{"formula": "Fm-3m LaMg3(110) on P-3m1 MgO2H2(0001)", "xc": "ML-r2SCAN+rVV10 with HSE06 band edges", "remark": "this method failed a lab check", "electron barrier [eV]": 2.51}
{"formula": "silver zirconium fluoride AgZrF5", "sg": "P21/c", "xc": "ML-HSE06", "estimated band gap [eV]": 4.94}
{"formula": "intermetallic AgPt5In2", "sg": "Pbam", "xc": "ML-r²SCAN", "plasma frequency [eV]": 3.94}
{"formula": "tin tungsten oxide Sn3WO6", "sg": "C2/c", "case": "interstitial H atom (H_i)", "xc": "an ML model of the study of a defect (r2SCAN+rVV10, against HSE06's band edges)", "remark": "further charges may be stable", "defect's formation energy in mid-gap, under the growth that favours it [eV]": 0.76}
{"formula": "tetragonal BaTiO3(100) with a Ta(110) overlayer", "xc": "ML-r2SCAN+rVV10", "remark": "this method failed a lab check", "work of separation [J/m²]": 2.91}
{"formula": "NaAgGeS3", "sg": "Cmc21", "xc": "ML-r²SCAN", "static dielectric constant": 8.9}
{"formula": "stannite Ag2ZnSnS4", "case": "Sr-for-Ag substitution (SrAg)", "xc": "ML-r2SCAN with HSE06 band edges", "remark": "further charges may be stable", "transition level above valence band (+1/0) [eV]": 1.31}
{"formula": "Sn", "sg": "R-3m", "case": "dilute Co impurity", "xc": "ML-r2SCAN+rVV10", "heat of solution from its element [eV]": 1.89}